# Predictions of a model fitted to DFT for materials that may not exist (not calculations)

* O5Sc2Zn2 (P63/mmc): ML-DFT (r2SCAN) average electron effective mass 0.48 m_0
* BiKTe3Zn (P21/m): ML-r2SCAN+rVV10 average electron effective mass 0.274 m_0
* O7OsY3 (P21): ML-r2SCAN+U average electron effective mass 3.6 m_0
* AsF4Na (P21/c): ML-r2SCAN+rVV10 average electron effective mass 2.28 m_0
* C10H9FO6Zn (P-1): ML-r2SCAN+rVV10 average electron effective mass 6.2 m_0
* Ge4O19Sn2W3 (Ama2): ML-r2SCAN+rVV10 average electron effective mass 3.4 m_0
* Ca3In2Cl8 (C2/m): ML-r2SCAN+rVV10 average electron effective mass 1.15 m_0
* Ca2F7NaSr (Imma): ML-DFT (r2SCAN) average electron effective mass 0.60 m_0
* Ag3LiS2 (P-3m1): ML-r2SCAN+rVV10 average electron effective mass 0.33 m_0
* O5Sr3V (P4/ncc): ML-r2SCAN+U average electron effective mass 10.3 m_0
* BaCuO10S2TmZn (P-3): ML-DFT (r2SCAN) average electron effective mass 0.55 m_0
* C15H8F3SeO2 (Cc): ML-r2SCAN+rVV10 average electron effective mass 6.2 m_0
* Cs2Hf6O13 (C2/m): ML-DFT (r2SCAN) average electron effective mass 1.99 m_0
* Ba7BiLa7O31Rb8 (P-1): ML-DFT (r2SCAN) average electron effective mass 2.18 m_0
* Zr2H8N5O3As (P21/c): ML-r2SCAN+rVV10 average electron effective mass 3.3 m_0
* I3K4O2Rb3 (Immm): ML-r2SCAN+rVV10 average electron effective mass 0.39 m_0
* Mg2DySbO6 (P21/c): ML-DFT (r2SCAN) average electron effective mass 0.45 m_0
* Cs3Cu3As2 (R-3m): ML-r2SCAN+rVV10 average electron effective mass 0.42 m_0
* Br6MgRbY (P-31c): ML-r2SCAN+rVV10 average electron effective mass 4.4 m_0
* Bi3K2Rb3Se12Sn3 (P-6m2): ML-r2SCAN+rVV10 average electron effective mass 0.37 m_0
* In27P26N (F-43m): ML-r2SCAN+rVV10 average electron effective mass 0.084 m_0
* B10Br2H8N2Pd (P-1): ML-r2SCAN+rVV10 average electron effective mass 5.4 m_0
* C10H15NS2 (P-1): ML-r2SCAN+rVV10 average electron effective mass 4.0 m_0
* Br2Cl4Rb2Ti (I4/mmm): ML-r2SCAN+rVV10 average electron effective mass 2.9 m_0